# Machine-learning estimates for materials that may not exist

Pm-3m Sr3BiN(100) on P21 HfZrO4(001) [ferroelectric hafnia (100)] by ML-r2SCAN+rVV10 with HSE06 band edges -> valence offset (film less substrate) 4.21 eV
film of trigonal Te(10-10) on rhombohedral RbLaO2(0001) by ML-r2SCAN+rVV10 with HSE06 band edges -> valence offset (film less substrate) 0.35 eV
film of spinel MgSc2S4(110) on cubic Mg3NF3(100) by ML-r2SCAN+rVV10 with HSE06 band edges -> valence offset (film less substrate) 0.38 eV
film of HfO2(010) [Pbca] on sulvanite-type Cu3VSe4(110) by ML-r2SCAN+rVV10 with HSE06 band edges -> valence offset (film less substrate) -3.20 eV
Fm-3m NaCl(110) on Pm-3m BaSnO3(100) by ML-r2SCAN+rVV10 with HSE06 band edges -> valence offset (film less substrate) -0.47 eV
film of monoclinic InTaO4(110) on monoclinic AlNbO4(001) by ML-r2SCAN+rVV10 with HSE06 band edges -> valence offset (film less substrate) 0.02 eV
P63/mmc YCuO2(10-10) on I4/mmm Ba2ZrS4(001) by ML-r2SCAN+rVV10 with HSE06 band edges -> valence offset (film less substrate) -0.24 eV
film of orthorhombic MoO3(100) on cubic ZnSe(110) by ML-r2SCAN+rVV10 with HSE06 band edges -> valence offset (film less substrate) -2.81 eV
film of hexagonal MoTe2(0001) on rhombohedral Ba3W2O9(01-12) by ML-r2SCAN+rVV10 with HSE06 band edges -> valence offset (film less substrate) 2.31 eV
I-42d CaGeN2(100) on P-3m1 TiS2(0001) by ML-r2SCAN+rVV10 with HSE06 band edges -> valence offset (film less substrate) -1.07 eV
P42/mnm ZnF2(100) on Pm-3m Ca3PN(110) by ML-r2SCAN+rVV10 with HSE06 band edges -> valence offset (film less substrate) -5.47 eV
film of tetragonal HfO2(101) on tetragonal Cu2HgSiTe4(103) by ML-r2SCAN+rVV10 with HSE06 band edges -> valence offset (film less substrate) -3.74 eV
film of cubic SnTe(110) on cubic AgCl(100) by ML-r2SCAN+rVV10 with HSE06 band edges -> valence offset (film less substrate) 1.53 eV
film of chalcopyrite AgInTe2(110) on tetragonal SnO2(110), coincidence cell 3 by ML-r2SCAN+rVV10 with HSE06 band edges -> valence offset (film less substrate) 2.88 eV
film of orthorhombic Zn2SnO4(001) [spinel (100)] on cuprite Cu2O(111) by ML-r2SCAN+rVV10 with HSE06 band edges -> valence offset (film less substrate) -1.59 eV
film of cubic Si(110) on Ruddlesden-Popper Ba2ZrS4(001) by ML-r2SCAN+rVV10 with HSE06 band edges -> valence offset (film less substrate) 1.61 eV
film of antifluorite K2Te(111) on cubic LiBr(100) by ML-r2SCAN+rVV10 with HSE06 band edges -> valence offset (film less substrate) 2.83 eV
film of orthorhombic LaInO3(001) on cubic NbRuSb(110) by ML-r2SCAN+rVV10 with HSE06 band edges -> valence offset (film less substrate) -2.82 eV
film of triclinic HfZrO4(101) [baddeleyite (-101)] on BGaAs2(100) [P-4m2] [zincblende (110)] by ML-r2SCAN+rVV10 with HSE06 band edges -> valence offset (film less substrate) -3.74 eV
R-3m NaLuS2(10-11) on I4/mmm Ca4P2O(001) by ML-r2SCAN+rVV10 with HSE06 band edges -> valence offset (film less substrate) -1.66 eV
film of tetragonal CuGaS2(110) on tetragonal SnO(001) by ML-r2SCAN+rVV10 with HSE06 band edges -> valence offset (film less substrate) -0.56 eV
film of zinc-blende BeTe(110) on tetragonal CuGaSe2(101), coincidence cell 2 by ML-r2SCAN+rVV10 with HSE06 band edges -> valence offset (film less substrate) 0.05 eV
film of pyrite-type PtAs2(100) on cubic NaF(100) by ML-r2SCAN+rVV10 with HSE06 band edges -> valence offset (film less substrate) 3.06 eV
I-4 ZnGa2Te4(100) on P63/mmc GaSe(0001) by ML-r2SCAN+rVV10 with HSE06 band edges -> valence offset (film less substrate) -0.42 eV